Crystal  Symmetry  Method  Electron effective mass m* [mₑ]
NaRbGeO3  Cm, #8  ML-r²SCAN  0.44